Learned estimates of DFT results (not simulated directly):

[ML-DD-r2SCANH] Ca3Ga2O6 (R3c): estimated bandgap energy = 6.30 eV
[ML-HSE06] LiLuF4 (Pnma): estimated bandgap energy = 9.96 eV
[ML-HSE06] H4Br9Cl3O32 (P21/c): estimated bandgap energy = 4.97 eV
[ML-HSE06] KNaWF6 (P-3): estimated bandgap energy = 2.31 eV
[ML-HSE06] Te8O8BrI3F4 (Pm): estimated bandgap energy = 1.68 eV
[ML-HSE06] Rb2H2Te (C2/c): estimated bandgap energy = 3.85 eV
[ML-HSE06] CaLi2Te2 (Pnma): estimated bandgap energy = 2.60 eV
[ML-HSE06] CuNb2O6 (C2/m): estimated bandgap energy = 3.62 eV
[ML-HSE06] Bi2BeTa2O9 (Cc): estimated bandgap energy = 4.23 eV
[ML-HSE06] GaAsS4 (P63/mmc): estimated bandgap energy = 1.05 eV
[ML-HSE06] Na2TeBr6 (Fddd): estimated bandgap energy = 3.06 eV
[ML-GW (G0W0@r2SCAN)] Lu3AlS6 (Ia-3): estimated bandgap energy = 2.51 eV
[ML-HSE06] KCo(SeO4)2 (C2/m): estimated bandgap energy = 2.79 eV
[ML-HSE06+D3] Sn8Si(SPbN)7NSF8 (Cm): estimated bandgap energy = 1.91 eV
[ML-HSE06] AuGa26As27 (F-43m): estimated bandgap energy = 0.00 eV
[ML-HSE06] RbLaTe4 (P4/nbm): estimated bandgap energy = 0.92 eV
[ML-HSE06 with spin-orbit coupling] Ba2Na4Cu7Bi10Au (Ibam): estimated bandgap energy = 0.00 eV
[ML-HSE06] ZrAl6Si2O15 (P-1): estimated bandgap energy = 6.17 eV
[ML-HSE06] SrCeCu2O4 (P2/m): estimated bandgap energy = 2.70 eV
[ML-HSE06] KNaYSiS4 (I212121): estimated bandgap energy = 2.93 eV
[ML-HSE06] Na2CeBr4Cl2 (C2/m): estimated bandgap energy = 2.55 eV
[ML-HSEsol] Mg3Zn7Te6I5 (P3m1): estimated bandgap energy = 1.34 eV
[ML-HSE06] Ca21GdYTi7O38 (P2/m): estimated bandgap energy = 4.39 eV
[ML-HSE06] (GeO2)3(Br2) (R-3c): estimated bandgap energy = 3.47 eV
[ML-HSE06] Be2(BO3)I (R-3c): estimated bandgap energy = 5.09 eV
[ML-HSE06] TaFeRuAl (F-43m): estimated bandgap energy = 1.01 eV
[ML-HSE06] NaLiCu2F4 (I-42m): estimated bandgap energy = 2.26 eV
[ML-HSE06] GaSbCl6 (P21/c): estimated bandgap energy = 4.74 eV
[ML-HSE06] MnFeTc2O6 (Cc): estimated bandgap energy = 2.06 eV
[ML-HSE06] K2Hg(SO4)2 (P-3): estimated bandgap energy = 4.10 eV
[ML-HSE06] Bi4CoS7 (C2/m): estimated bandgap energy = 1.76 eV
[ML-HSE06] Ba3H2Si2O6 (P3): estimated bandgap energy = 5.88 eV